Estimated by a model fitted to DFT

Formula	Space group	Case	Method	Result
HfO2	Pca21	Be on Hf's site next to N on O's site	ML-estimated DFT-HSE06	complex binding energy (Be_Hf[1−] + N_O[3+] → (Be_Hf-N_O)[2+], positive means attraction) 3.89 eV
wurtzite gallium nitride	P6₃mc	Mn replacing Ga complexed with Mn replacing Ga (MnGa–MnGa)	surrogate DFT-HSE06	complex binding energy (Mn_Ga[0] + Mn_Ga[0] → (Mn_Ga-Mn_Ga)[0], positive means attraction) 0.56 eV
4H-silicon carbide	-	Sc replacing Si complexed with a N interstitial (Sc_Si–Nᵢ)	ML-estimated DFT-HSE06	complex binding energy (Sc_Si[1−] + Nᵢ[0] → (Sc_Si-Nᵢ)[1−], positive means attraction) 0.58 eV
monoclinic ZrO2	P21/c	Cl on O's site next to interstitial Na	estimated DFT-HSE06	complex binding energy (Cl_O[1−] + Naᵢ[1+] → (Cl_O-Naᵢ)[0], positive means attraction) 0.54 eV
α-quartz germania	P3₁21	Ca replacing Ge complexed with Ca replacing Ge (CaGe–CaGe)	estimated DFT-HSE06	complex binding energy (Fermi level in the middle of the gap, positive means attraction) 1.61 eV
diamond cubic silicon	Fd3̄m	As at a substitutional site complexed with a Fe interstitial (As_Si–Feᵢ)	ML-DFT-HSE06	complex binding energy (neutral pair from neutral constituents, positive means attraction) 0.09 eV